crystal	space group	theory	remark	d ln M/d ln V
Mg₃MnSiAg	I4̄m2	ML-r²SCAN	-	0.57
Rb₂CrGe₄	I4/mmm	ML-r²SCAN+U+rVV10	-	0.46
Rh₄GaNi₅	Pmmm	ML-r²SCAN	-	2.10
Dy₂MnTiO₆	P2₁/c	ML-r²SCAN+U	4f moments left out	0.08
Mn7CoSb16O48	Pmna	ML-r²SCAN+U	-	0.13
NaDyNiWSe₆	P2₁	ML-r²SCAN+U	4f moments left out	0.22
Ca₃NiSn₁₈Ru₁₃	P6/mmm	ML-r²SCAN	-	4.64
Cr₂Si₃Ca₅	Imm2	ML-r²SCAN	-	0.48
Zr₂Ni₄GaSb	P3̄	ML-r²SCAN	-	3.47
MgNi₂GeB₄	Pmm2	ML-r²SCAN	-	3.36
BiTeVO₆	P4₂nm	ML-r²SCAN+U	-	0.34
Fe₄Ru₈AgSi₃	R3̄m	ML-r²SCAN	-	0.66
Y3Co2Ge3	Cmcm	ML-r²SCAN	-	1.34
CrZrO4	I41md	ML-r²SCAN	-	0.70
Y4CuN3	P4/mmm	ML-r²SCAN	-	0.62
TiSi₂V₂S₆	C2/m	ML-r²SCAN	-	0.68
Ir₂Al₃	I4/mmm	ML-r²SCAN	-	1.06
MnIrTeO₆	P3̄1c	ML-r²SCAN	-	0.32
Ti₃VSn₂(AsO₄)₆	R3	ML-r²SCAN+U	-	0.07
Cu₆TmO₈	Fm3̄m	ML-r²SCAN	4f moments left out	0.35
Y₄MnAl₅	Pmmm	ML-r²SCAN	-	0.56
Cu₃CrTe₂Se₂	Cmm2	ML-r²SCAN	-	0.64
Mn₂P₂O₇	C2/m	ML-r²SCAN+U	-	0.04
Co₃As	Pm3̄n	ML-r²SCAN	-	1.02